Estimates for ideal, clean interfaces

When Pd(110) deposited on Cu3Au(110) is calculated with ML-predicted r2SCAN+rVV10, the work of separation is 4.5 J/m².
When PtAl(110) deposited on MgWO4(010) is calculated with ML-predicted r2SCAN+rVV10 (remark: this method failed a lab check: work of separation), the work of separation is 1.2 J/m².
When hexagonal BN(0001) deposited on Sr4P2O(110) is calculated with ML-predicted r2SCAN+rVV10, the work of separation is 0.3 J/m².
When BaZnF4(010) deposited on Ca2PI(10-14) is calculated with ML-predicted r2SCAN+rVV10, the work of separation is 0.7 J/m².